Machine-learning estimates (not calculations)

Calculations on ScNiSi on Si(110) with ML-r²SCAN with HSE06 band edges (remark: this method failed a lab check) yield an electron barrier of 0.34 eV.
Calculations on LaZn on Ge(111) with ML-r²SCAN with HSE06 band edges (remark: this method failed a lab check) yield an electron barrier of 0.43 eV.